Estimated by a model fitted to DFT

ML-r2SCAN run on hexagonal carborundum (SiC) (space group P63mc), migration of the tantalum interstitial, 4H, q=+3 finished: migration barrier = 2.27 eV
surrogate HSE06 run on monoclinic HfO2 (space group P21/c), C on O's site next to interstitial vanadium (V, which isn't a vacancy) (remark: shallow levels aren't counted) finished: trap level Et − Ev (+8/+7) = 1.55 eV
ML-HSE06 run on rhombohedral aluminum(III) oxide (Al2O3) (space group R-3c), migration of the gold interstitial, corundum, q=+3 finished: migration barrier = 2.69 eV